According to ML-HSE06 + spin-orbit coupling, the Hg0.5Zn0.5Se0.5Te0.5/InAsSb (Sb content 18.75%) interface on a (001) GaSb substrate (remark: this method failed a lab check) has a valence band offset ΔEv (positive if lower in InAs0.8125Sb0.1875) of -0.3 eV.
At the ML-HSE06 + spin-orbit coupling level, the In0.1875Al0.75Ga0.0625As/AlGaAs (Al content 25%) interface on a (001) GaAs substrate (remark: this method failed a lab check) shows a valence band offset ΔEv (positive if lower in Al0.25Ga0.75As) of -0.2 eV.
At the ML-HSE06 + spin-orbit coupling level, the In0.5625Al0.4375As0.125P0.875/Ge interface on a (001) GaAs0.625Sb0.375 substrate (remark: this method failed a lab check) shows a valence band offset ΔEv (positive if lower in Ge) of -1.2 eV.
According to ML-HSE06 + spin-orbit coupling, the MgSTe (Te content 62.5%)/In0.125Ga0.875As0.625P0.375 interface on a (001) InP substrate (remark: this method failed a lab check) has a valence band offset ΔEv (positive if lower in In0.125Ga0.875As0.625P0.375) of -0.7 eV.